# Approximate values from a learned model for real and hypothetical materials (not calculations)

crystal & space group & method & shear modulus [GPa] \\
\hline
monoclinic CaReF5 & C2/c, #15 & ML-r2SCAN meta-GGA & 23.6 \\
Y5InTe4 & I4/m & ML-r2SCAN+rVV10 & 34.6 \\
Ti7Fe12Ag5 & P-43m & ML-r2SCAN meta-GGA & 50 \\
tetragonal Ni5Au4Al & P4/mmm, #123 & ML-r2SCAN meta-GGA & 48.5 \\